In(101)/LaScO3(100) (orthorhombic perovskite structure) stack
functional: ML-r2SCAN+rVV10 with HSE06 band edges
n-type Schottky barrier height: 2.09 eV

Y2TiO5 in C2/c, Ti and Y on each other's sites, charge: 0
functional: ML-DFT-r2SCAN
antisite pair formation energy (nearby sites): 1.78 eV

Cs2Sn2Se5 in I4mm
functional: ML-r2SCAN+rVV10
CBM effective mass: 0.55 m0

Ta2O5 in C2/c
functional: ML-DFT-r2SCAN
κL (avg., isotopically pure, 300 K, r2SCAN-BTE): 8.9 W/m·K

BeS2(0001) surface in P63/mmc, from the bulk band edges
functional: ML-DFT-HSE06
VBM depth below vacuum: 6.38 eV

1L GeS/CoSi2(111) interface
functional: ML-r2SCAN+rVV10 with HSE06 band edges
remark: this method failed a lab check
n-type Schottky barrier height: 1.29 eV

CuSn2Sb3 in Cc, (001) surface
functional: ML-DFT-r2SCAN
surface energy γ: 0.52 J/m²

1L PdSe2/Ta(110) interface
functional: ML-r2SCAN+rVV10 with HSE06 band edges
remark: this method failed a lab check
n-type Schottky barrier height: 1.17 eV

Fe2Co3Ga(10-10) surface in P-62m
functional: ML-DFT-r2SCAN
vacuum work function: 4.58 eV

amorphous Ge96Al4 oxide
functional: ML-DFT-r2SCAN
remark: a learned potential made the glass
formation energy per atom: -2.13 eV per atom

63SiO2–24B2O3–13Na2O glass (mol%)
functional: ML-r2SCAN with HSE06's shift
remark: a learned potential made the glass; this method failed a lab check
predicted optical band gap (Tauc): 6.99 eV

Mg3Ta3NbV2O11 in P3m1
functional: ML-DFT-r2SCAN
B0: 198 GPa